Estimated by a model fitted to DFT

crystal  method  remark  interface separation energy [J m⁻²]
hexagonal Hf(0001) on a tetragonal AgAlS2(101) substrate  ML-estimated r²SCAN+rVV10  this method failed a lab check: work of separation  2.63
Ruddlesden-Popper Ca3Ti2O7(100) on a cubic ScF3(110) substrate  ML-estimated r²SCAN+rVV10  -  0.89
AlB2-type ThNi2(0001) on a cubic CsPbF3(100) substrate  ML-estimated r²SCAN+rVV10  this method failed a lab check: work of separation  1.88
tetragonal AgGaS2(101) on a cubic PbS(100) substrate  ML-estimated r²SCAN+rVV10  -  0.47
orthorhombic ScSi(010) on a rhombohedral RbSmS2(10-11) substrate  ML-estimated r²SCAN+rVV10  this method failed a lab check: work of separation  0.88
fcc Au(111) on a cubic Pd13Te3(111) substrate  ML-estimated r²SCAN+rVV10  -  2.64
Pnnm Pd2B(101) on R-3m Sr3V2O8(01-12)  ML-estimated r²SCAN+rVV10  this method failed a lab check: work of separation  0.67
P-3m1 Ge2As2Te5(0001) on P-3m1 Pd3P2S8(0001)  ML-estimated r²SCAN+rVV10  -  0.17